Estimated by a model fitted to DFT

Crystal	Symmetry	System	Method	Result
germanium	-	Pd_Ge-H_i complex	ML-estimated HSE06	binding energy (positive if they attract) (Pd_Ge(0) + H_i(-1) → Pd_Ge–H_i(-1)) 1.44 eV
β-Si3N4	-	S on N's site next to interstitial H	ML-estimated HSE06	binding energy (Fermi level at the valence band's top) -0.6 eV
silicon	-	1NN complex of Se at a site normally held by Si with one Mn atom in place of a host Si atom	ML-HSE06	binding energy in the neutral charge state 1.34 eV
In0.5Ga0.5As, with In and Ga in alternate (001) planes (the real alloy is mostly random)	-	Cu on Ga's site next to interstitial Be	estimated HSE06	defect-pair binding energy for Cu_Ga(-2) + Be_i(+2) → Cu_Ga–Be_i(0) 1.74 eV
2H-MoS2	P63/mmc	substitutional Cu on the Mo site in the first coordination shell of the Li_Mo substitutional defect	ML-predicted HSE06	charge-conserving binding energy for Cu_Mo(-1) + Li_Mo(-1) → Cu_Mo–Li_Mo(-2) 0.98 eV
zircon-type HfSiO4	-	Na_Si substitutional defect next to a single Mg atom replacing Si	ML-HSE06	binding energy (positive if they attract) (Fermi level at the valence band's top) 0.82 eV
fluorite CaF2	-	Ni_i defect as a nearest neighbour of the C_Ca substitutional defect	ML-predicted HSE06	reaction energy gain for C_Ca(0) + Ni_i(0) → C_Ca–Ni_i(0) 2.34 eV
anatase TiO2	I41/amd	F_O substitutional defect and Sn at a site normally held by Ti side by side	estimated HSE06	complex binding energy, F_O(+1) + Sn_Ti(0) → F_O–Sn_Ti(+1) -0.03 eV
polar orthorhombic HfO2	-	As_Hf-H_i complex	estimated HSE06	fixed-charge binding energy (q = -2) 0.78 eV
zinc-blende GaAs	-	nearest-neighbor pair of a Fe_Ga substitution and F substituting for As	ML-HSE06	binding energy at E_F = mid-gap 1.27 eV
SiGe, ordered as zinc blende (the real alloy is random)	-	complex of a B_Ge substitution and a N interstitial	estimated HSE06	pair binding energy at total charge -1 0.58 eV
hexagonal La2O3	-	complex of a La_O substitution and a V_La vacancy	ML-HSE06	binding energy with pair and constituents neutral 9.46 eV